Output of a DFT surrogate for known or invented materials (not simulated directly).

According to ML-r²SCAN+rVV10, the NbFeSe₄ bilayer (remark: this method failed a lab check) has a work of separation W_sep of 0.36 J/m².

At the ML-DFT-r2SCAN level, a (100) slab of Mg₂₁Bi₈Br₁₈ in Fm-3m shows a valence band maximum below the vacuum level of 4.8 eV.

According to ML-r²SCAN+rVV10, Rb₂PbGeBr₆ in P2₁/c has a hole effective mass of 0.22 m_0.

At the ML-DFT-r2SCAN level, amorphous Al₀.₅₆Si₀.₂₅B₀.₁₉O₁.₃₇N₀.₁₇ (remark: a learned potential made the glass) shows a DC dielectric constant of 6.6.